Estimates, from a fitted model

Columns: ML-estimated band gap [eV]; ML-estimated enthalpy of formation [eV per atom]
Li3Nb9(WO8)4 | 1.57, -2.62
RbZn₂BF₂O₃ | 6.07, -2.46
AgB₀.₀₅In₀.₉₅SnS₄ | 1.78, -0.54
Cu₂GeO₃ | 2.08, -1.17
Rb0.8Co1.6TeS0.8Se0.2 | 0.74, -0.61
CrRh₃S₄ | 0.45, -0.58
Cd₀.₉₉Fe₀.₀₁O (Fm-3m, No. 225) | 2.40, -1.33
Ba₂Cu₀.₈Mg₀.₂WO₆ | 2.51, -2.63
Cu₀.₅Ge₀.₆Sn₀.₄Pb₁.₇₅S₄ | 1.45, -0.49
Na₉In₃P₈S₂₉ | 2.63, -0.78
CuHgSbS₃ (Cmcm, No. 63) | 1.35, -0.29
HgAs | 0.55, 0.02
BeGa₂Se₄ | 2.96, -0.81
LiGaCu₅P₂O₁₂ | 2.85, -1.74
TbAs2AgS6 | 1.78, -0.68
Bi₇Rb₃Se₁₂ | 0.51, -0.57